Surrogate-model predictions

According to ML-r²SCAN+rVV10, P-421c Pd4S(001) on R-3m NaLuS2(0001) (remark: this method failed a lab check: work of separation) has a work of separation (WoS) of 0.98 J/m2.

According to ML-r²SCAN+rVV10, ScNi2 (100) [Fd-3m] grown on GaAsO4 (01-12) [P3121] (remark: this method failed a lab check: work of separation) has a work of separation (WoS) of 2.82 J/m2.

At the ML-r²SCAN+rVV10 level, ErAs (100) [Fm-3m] grown on SrSn (111) [Cmcm] shows a work of separation (WoS) of 0.87 J/m2.

At the ML-r²SCAN+rVV10 level, Pd(001) on O-ended PdCoO2(0001) (delafossite structure) (remark: this method has passed no lab check, and failed one on pairs that react) shows an interfacial cleavage energy of 2.54 J/m2.

At the ML-r²SCAN+rVV10 level, I41/amd LuPO4(100) on P63/mmc YCuO2(10-10) shows a work of separation (WoS) of 0.74 J/m2.

According to ML-r²SCAN+rVV10, Pm-3m MgAu(110) on P-3m1 TiTe2(0001) has a work of separation (WoS) of 0.88 J/m2.

At the ML-r²SCAN+rVV10 level, LaOBr (001) [P4/nmm] grown on Sr3V2O8 (0001) [R-3m] shows a work of separation (WoS) of 0.28 J/m2.

At the ML-r²SCAN+rVV10 level, AlP (110) [F-43m] grown on BaH2 (100) [Pnma] shows a work of separation (WoS) of 1.28 J/m2.

According to ML-r²SCAN+rVV10, GaP (110) [F-43m] grown on SrN6 (001) [Fddd] has a work of separation (WoS) of 0.59 J/m2.

According to ML-r²SCAN+rVV10, RuSb2 (101) [Pnnm] grown on BaZrO3 (100) [Pm-3m] has a work of separation (WoS) of 1 J/m2.

At the ML-r²SCAN+rVV10 level, Cmc21 Si2N2O(100) on F-43m CuCl(110) shows a work of separation (WoS) of 1.63 J/m2.

At the ML-r²SCAN+rVV10 level, Mo (110) [Im-3m] grown on Ni3Ge (111) [Pm-3m] shows a work of separation (WoS) of 4.85 J/m2.

At the ML-r²SCAN+rVV10 level, Ca3VN3 (010) [Cmcm] grown on InF3 (0001) [R-3c] shows a work of separation (WoS) of 2.01 J/m2.

At the ML-r²SCAN+rVV10 level, Nb2C (011) [Pnma] grown on CsPbCl3 (100) [Pm-3m] (remark: this method failed a lab check: work of separation) shows a work of separation (WoS) of 1.55 J/m2.

At the ML-r²SCAN+rVV10 level, Im-3m V(110) on P21/m NbSe3(10-1) shows a work of separation (WoS) of 2.42 J/m2.

According to ML-r²SCAN+rVV10, Fe3Al (110) [Fm-3m] grown on InGaO3 (11-20) [P63/mmc] (remark: this method failed a lab check: work of separation) has a work of separation (WoS) of 2.38 J/m2.